In place of calculations or measurements, all entries below give a machine-learned model's estimate of what the named method would yield. Some random noise has been added.

The surrogate r2SCAN+rVV10 relaxed work of separation (cost per unit area of detaching the film, with the impurity on the more favourable face) for the Bi(0001)/Sc-ended aluminium diboride-type ScB2(0001) junction incorporating N at a coverage of 1.57 ML (remark: this method has passed no lab check, and failed one on pairs that react) is 0.9 J/m2.
Our surrogate r2SCAN+rVV10 estimate of the work of separation for the Rh(111)/Si-ended La2SiO5(010) (X1 oxyorthosilicate structure) junction incorporating S at 4.8 atoms per nm² (remark: this method failed a lab check: a work of adhesion's change between two substrates) is 0.5 J/m2.
The short answer is that the surrogate r2SCAN+rVV10 relaxed adhesion energy (work per area to split the interface, minimized over which surface keeps the impurity) for the Sn(100)/fluorite-type CeO2(111) interface with a sheet density of 5.2e14 C atoms per cm² (remark: this method failed a lab check: a work of adhesion's change between two substrates) is 0.7 J/m².
What does surrogate r2SCAN+rVV10 give for the work of separation (relaxed separated slabs minus the joined interface, per unit area, with the impurity on its preferred side) of the interface between Cu(111) and WSi2(001) (molybdenum disilicide structure) containing Cr at a dose of 3.6e14 cm^-2 (remark: this method has passed no lab check, and failed one on pairs that react)? 3.00 J/m2.
With surrogate r2SCAN+rVV10, the relaxed film-substrate work of separation for Cu(001) deposited over Al at an areal density of 13.6 nm^-2 on Ta-ended aluminium diboride-type TaB2(0001) (remark: this method has passed no lab check, and failed one on pairs that react) is 3.64 J/m².
Surrogate r2SCAN | the Pt(111)/GeO2(101) (rutile structure) stack with a sheet density of 2.2e14 O atoms per cm² between the layers (remark: not checked against measurements) | relaxed work of adhesion | 0.8 J/m2
In this work, the separation energy per unit area (after relaxation, impurity kept on the side that minimizes the energy) for Ce(001)/TaSi2(10-11) (C40 structure) with 1.50 ML of Mn between film and substrate (remark: this method has passed no lab check, and failed one on pairs that react) at the surrogate r2SCAN+rVV10 level is 3.33 J/m2.
